* tetragonal Mg₂Pd₆C (I422): ML-DFT (r2SCAN) reflectance (550 nm) 57 %
* orthorhombic Y₄SbP₂ (Cmcm): ML-r²SCAN+rVV10 absorption of a small sphere in water (400 to 700 nm) 12 μm²/μm³
* tetragonal RbCoO₂ (P4/nmm): ML-r²SCAN+U and HSE06 strongest infrared line 487 cm-1
* monoclinic Fr₅Br₂F₃ (C2/m): ML-r²SCAN+rVV10 density 6.0 g/cm³